ML estimates for materials that may not exist:

## a-(ZrO₂)₀.₅₂(MgO)₀.₄(TiO₂)₀.₀₈
ML-r2SCAN+rVV10 results
remark: a learned potential made the glass
modulus of elasticity: 134 GPa

## BiN₂F₃ (P2₁/m, no. 11), (101̄)-oriented surface
ML-r2SCAN+rVV10 results
surface energy σ: 0.16 J/m²

## Zn₃(BO₃)(TaO₄) (Pna2₁, no. 33)
ML-evGW0 results
predicted bandgap: 5.70 eV

## AgCr₂O₄ (Fd3̄m, no. 227)
ML-r2SCAN+U results
shear modulus G: 33.7 GPa